Calculated results with some random noise added

Q: What does approximate hybrid DFT (HSE06) give for a vacancy of O next to a vacancy of O in monoclinic HfO2 (P21/c)?
A: The transition level above valence band (0/-1) is 4.62 eV.

Task: estimate the approximate DFT (r2SCAN) result for Ta interstitial migration in rhombohedral LAO (q=+5) (remark: In r2SCAN a form with the displaced host atom further from the guest, or the host further rearranged, lies up to 0.7 eV below the lowest compact form).
Answer: migration barrier (in all three dimensions) 4.42 eV

Task: estimate the approximate hybrid DFT (HSE06) result for the Ni–Al complex (Niᵢ–Al_Si) in diamond cubic silicon (Fd3̄m, cubic) (remark: at or just beyond a band edge in HSE06).
Answer: transition level above valence band (+1/0) 0.09 eV

Q: What does approximate hybrid DFT (HSE06) give for B on C's site next to B on C's site in C (Fd-3m)?
A: The transition level above valence band (0/-1) is 1.49 eV.

Q: What does approximate DFT (r2SCAN) give for Br interstitial migration in zinc-blende ZnTe (q=+1) (remark: The final single points moved r2SCAN's barrier by -0.15 eV, so it depends on the k-points, or on which electronic state a run finds)?
A: The migration barrier (in all three dimensions) is 0.25 eV.

Q: What does approximate hybrid DFT (HSE06) give for the Si–Si complex (Si_La–Si_La) in A-type lanthana (remark: the host may rearrange around Si_La–Si_La(-2))?
A: The binding energy (positive if they attract) (Si_La(-1) + Si_La(-1) → Si_La–Si_La(-2)) is 0.78 eV.

Task: estimate the approximate hybrid DFT (HSE06) result for the Y–Ga complex (Y_Zr–Ga_Hf) in ordered Hf₀.₅Zr₀.₅O₂ (Pc, monoclinic) (ordered alloy) (remark: the host may rearrange around Ga_Hf–Y_Zr(+2); the host may rearrange around Ga_Hf–Y_Zr(+1)).
Answer: transition level above valence band (+2/+1) 0.49 eV

Q: What does approximate hybrid DFT (HSE06) give for the O–B complex (O_As–B_Ga) in ZB gallium arsenide?
A: The binding energy (positive if they attract) (Fermi level at the valence band's top) is 0.16 eV.

Task: estimate the approximate DFT (r2SCAN) result for Li interstitial migration in bulk 2H-tungsten diselenide (q=+1).
Answer: migration barrier (within the (0 0 1) plane) 0.82 eV

Task: estimate the approximate hybrid DFT (HSE06) result for the Mg–Be complex (Mg_Ga–Be_Ga) in α-gallium nitride (remark: the host may rearrange around Be_Ga–Mg_Ga(+1)).
Answer: binding energy (positive if they attract) (Be_Ga(0) + Mg_Ga(0) + h⁺ → Be_Ga–Mg_Ga(+1)) 0.69 eV

Task: estimate the approximate hybrid DFT (HSE06) result for the vacancy–N complex (V_Cu–N_O) in copper(I) oxide (Pn3̄m, cubic).
Answer: binding energy (positive if they attract) (N_O(0) + v_Cu(-1) → N_O–v_Cu(-1)) -0.04 eV

Q: What does approximate hybrid DFT (HSE06) give for the vacancy–Ga complex (V_Ge–Ga_Ge) in diamond-cubic germanium?
A: The transition level above valence band (-1/-2) is -0.47 eV.

Task: estimate the approximate hybrid DFT (HSE06) result for In interstitial migration in zinc-blende ZnS (q=+3) (remark: In r2SCAN a form with the displaced host atom further from the guest, or the host further rearranged, lies up to 0.3 eV below the lowest compact form).
Answer: migration barrier (in all three dimensions) 1.6 eV

Task: estimate the approximate hybrid DFT (HSE06) result for the H–vacancy complex (Hᵢ–V_Ti) in rutile titanium dioxide (remark: sensitive to the host's soft mode; the host may rearrange around v_Ti–H_i(+1)).
Answer: transition level above valence band (+1/-3) 1.52 eV

Task: estimate the approximate hybrid DFT (HSE06) result for the vacancy–F complex (V_O–F_O) in tetragonal germania.
Answer: transition level above valence band (+3/+1) 2.12 eV

Q: What does approximate hybrid DFT (HSE06) give for the C–Sc complex (Cᵢ–Sc_Si) in 4H-silicon carbide?
A: The binding energy (positive if they attract) (Sc_Si(-1) + C_i(0) → Sc_Si–C_i(-1)) is 0.23 eV.

Task: estimate the approximate hybrid DFT (HSE06) result for Ge on Zr's site next to N on O's site in monoclinic ZrO2 (P21/c).
Answer: binding energy (positive if they attract) (Ge_Zr(-2) + N_O(-1) → Ge_Zr–N_O(-3)) -0.61 eV

Q: What does approximate hybrid DFT (HSE06) give for the Si–Mo complex (Si_In–Mo_In) in c-indium(III) oxide?
A: The binding energy (positive if they attract) (Mo_In(+3) + Si_In(+1) → Mo_In–Si_In(+4)) is -0.31 eV.

Q: What does approximate hybrid DFT (HSE06) give for the vacancy–N complex (V_Al–N_O) in alpha-aluminum oxide (R3̄c, rhombohedral) (remark: N_O–v_Al can rearrange into a lower defect; v_Al can rearrange into a lower defect)?
A: The binding energy (positive if they attract) (N_O(0) + v_Al(-3) → N_O–v_Al(-3)) is 0.02 eV.

Task: estimate the approximate DFT (r2SCAN) result for Ni interstitial migration in ordered zinc-blende In₀.₅Ga₀.₅As (q=0).
Answer: migration barrier (in all three dimensions) 0.67 eV

Q: What does approximate hybrid DFT (HSE06) give for the O–O complex (O_F–O_F) in fluorite calcium fluoride?
A: The transition level above valence band (0/-2) is 5.06 eV.

Q: What does approximate hybrid DFT (HSE06) give for As on Si's site next to C on Si's site in alpha-quartz SiO2 (P3221) (remark: the host may rearrange around As_Si–C_Si(-1); some electrons of C_Si(-2) may be the host's own; the host may rearrange around C_Si(-2))?
A: The binding energy (positive if they attract) (Fermi level at the conduction band's bottom) is 0.8 eV.

Task: estimate the approximate hybrid DFT (HSE06) result for the Si–Hf complex (Si_Al–Hf_Al) in wurtzite aluminum nitride.
Answer: binding energy (positive if they attract) (Hf_Al(-1) + Si_Al(+1) → Hf_Al–Si_Al(0)) 0.81 eV

Q: What does approximate DFT (r2SCAN) give for Co migration by the vacancy mechanism in NiSi (Pnma) (orthorhombic, on Ni's site, paired with a vacancy of Ni)?
A: The migration barrier (along [0 1 0]) is 2.95 eV.

Q: What does approximate hybrid DFT (HSE06) give for the vacancy–Zn complex (V_P–Zn_Ga) in 3C-gallium phosphide (remark: v_P can rearrange into a lower defect)?
A: The binding energy (positive if they attract) (Zn_Ga(-1) + v_P(0) → Zn_Ga–v_P(-1)) is 0.43 eV.

Q: What does approximate hybrid DFT (HSE06) give for the In–Ag complex (In_Zn–Ag_Zn) in wurtzite zinc oxide?
A: The transition level above valence band (+1/0) is 0.86 eV.

Task: estimate the approximate hybrid DFT (HSE06) result for Cl interstitial migration in wurtzite beryllium oxide (q=-1).
Answer: migration barrier (in all three dimensions) 2.33 eV

Q: What does approximate DFT (r2SCAN) give for Cu migration by the interstitial mechanism in Y3Al5O12 (Ia-3d) (garnet, charge +1)?
A: The migration barrier (in all three dimensions) is 0.12 eV.

Task: estimate the approximate hybrid DFT (HSE06) result for the O–Cl complex (O_S–Cl_S) in 2H-molybdenum disulphide.
Answer: binding energy (positive if they attract) (Cl_S(0) + O_S(0) → Cl_S–O_S(0)) -0.04 eV

Q: What does approximate hybrid DFT (HSE06) give for a vacancy of O next to a vacancy of O in ZrSiO4 (I41/amd)?
A: The binding energy (positive if they attract) (Fermi level at the host's own trapped electron's level) is -0.23 eV.

Task: estimate the approximate hybrid DFT (HSE06) result for Te on Sb's site next to interstitial H in zinc-blende GaSb (F-43m) (remark: the host may rearrange around Te_Sb–H_i(0)).
Answer: binding energy (positive if they attract) (Fermi level at mid-gap) 0.58 eV

Task: estimate the approximate hybrid DFT (HSE06) result for Hf on Si's site next to O on N's site in beta-Si3N4 (P63/m).
Answer: binding energy (positive if they attract) (Hf_Si(0) + O_N(+1) → Hf_Si–O_N(+1)) 0.78 eV